compound, symmetry, system, method, remark, result
As₁₆Mg₈Sn₇Zn, I4̄, -, ML-HSEsol, -, estimated band gap Eg 0.85 eV
monolayer SnSe2 on IrO2(110), -, -, ML-r2SCAN+rVV10, -, unrelaxed separation energy per unit area 0.70 J m-2
Fe₅Zn₃, P6₃/mcm, (0001) surface, ML-r²SCAN, -, surface energy σ 1.69 J m-2
Pbcn W2C(101) on Pbam Bi2Al4O9(100), -, -, ML-r2SCAN+rVV10, this method failed a lab check, interfacial work of separation 2.53 J m-2
amorphous Ta37Si28N26Sc9 oxide, -, -, ML-HSE06, a learned potential made the glass, estimated electronic band gap taking tail states into account 4.42 eV
dinickel germanide/gallium nitride (101̄0) Schottky contact, -, -, ML-r²SCAN, -, interfacial energy per unit area (γ_int) 1.70 J m-2
amorphous 79SiO₂·21WO₃, -, -, ML-r2SCAN+rVV10, a learned potential made the glass, mass density 3.14 g/cm³
amorphous Al₀.₉₅Mg₀.₀₅O₁.₁₆₆N₀.₂₀₆, -, -, ML-r²SCAN, a learned potential made the glass, estimated electronic band gap taking tail states into account 3.26 eV
Cs₂N₁₂Zn, Pca2₁, "Cs vacancy defect, at the chemical potential limit most favorable to the defect", ML-r2SCAN with HSE06 band edges, further charges may be stable, formation energy for EF in the middle of the band gap 0.53 eV
HgO₂₄P₆Ti₃V₂, P1, -, ML-r2SCAN+U, -, estimated band gap Eg 0.60 eV
CaMg2N2, P-3m1, C on N's site, ML-HSE06, further charges may be stable, (0/-) acceptor level above the valence band 1.36 eV
"amorphous Si₂₄B₄₈H₂₈ (at.%, ρ = 2.081 g/cm³)", -, -, ML-r2SCAN+rVV10, a learned potential made the glass, E-modulus 129 GPa
BiFeO₆Sb, P3̄, -, ML-r2SCAN+U, -, static k value 21.8
a-SiO₂ covered by crystalline Nb₃MoC₄, -, -, ML-r²SCAN, a learned potential made the glass; this method failed a lab check, effective work function (EWF) 4.13 eV
MgRh₆Sb₄, P6̄m2, "Sb and Rh on each other's sites, charge: 0", ML-r²SCAN, -, close anti-site pair energy 2.69 eV
Zn0.9375Cd0.0625S0.375Te0.625/InAs0.1875P0.8125 on InP(001), -, -, ML-HSE06 with spin–orbit coupling, this method failed a lab check, valence band offset ΔEv (positive if lower in InAs₀.₁₈₇₅P₀.₈₁₂₅) 0.06 eV
amorphous 55SrO·27SiO₂·18TiO₂, -, -, ML-r²SCAN, a learned potential made the glass, formation energy per atom (ΔEf) -3.22 eV per atom
Al₂O₁₅Si₄Sn₃, P2/m, -, ML-r²SCAN, -, r2SCAN-calculated ε_inf 3.20
a-HfO₂ covered by ZrSi₃, -, -, ML-r²SCAN, a learned potential made the glass; this method failed a lab check, effective work function (EWF) 3.79 eV
La21YBi2O36, R-3m, -, ML-HSE06, -, estimated band gap Eg 3.96 eV
Bi₂Cl₂Cu₄I₃O₃, I222, -, ML-r2SCAN and HSE06, -, static k value 16.3
BaLa₂N₄Ti, Cmcm, -, ML-r²SCAN, -, modulus of rigidity (G) 43.0 GPa
V2TcAg3S8, Cm, at 300 K, ML-r2SCAN+rVV10, -, lattice thermal conductivity without isotope scattering 1.28 W m⁻¹ K⁻¹
F₃Pb, Fm3̄m, -, ML-HSE06 with spin–orbit coupling, -, effective mass of holes 1.30 mₑ
amorphous Te51Hf31Si18 oxynitride with 51% N, -, -, ML-r²SCAN, a learned potential made the glass, static relative permittivity εr 19.0
stack with Nb oxide between amorphous SiO₂ and amorphous HfO₂, -, -, ML-r²SCAN, a learned potential made the glass; this method failed a lab check; the HfO2 is largely crystalline, threshold-voltage change (ΔVTH) -0.238 V
lead titanate/K₀.₅Ag₀.₅Sb₀.₂₅Nb₀.₇₅O₃ heterostructure grown on SrTiO₃(001), -, -, an ML model of a dielectric-dependent hybrid with spin–orbit coupling, this method failed a lab check, valence band offset ΔEv (positive if lower in K₀.₅Ag₀.₅Sb₀.₂₅Nb₀.₇₅O₃) 0.93 eV
BCs₃H₁₃Re, P6̄2m, -, ML-r²SCAN, -, electron effective mass 2.54 mₑ
Y6Si3O2, C2/m, (001) surface, an ML model of the study of adsorption in HSE06 (starting from r2SCAN+rVV10's structures), -, energy of sulfur adsorption with the Heyd–Scuseria–Ernzerhof (HSE06) functional -3.14 eV
iron(110)/rock salt-structured barium oxide (001) stack, -, -, ML-r2SCAN+rVV10 with HSE06 band edges, -, n-type Schottky barrier 0.68 eV
tungsten containing dissolved germanium at 800 kelvin, -, -, ML-r²SCAN, -, ΔG_seg (bulk → GB) -1.49 eV
AgK₂NbS₄, Fddd, Ag-on-Nb antisite defect, ML-DD-RSH-CAM, further charges may be stable, (0/-) acceptor level above the valence band 1.78 eV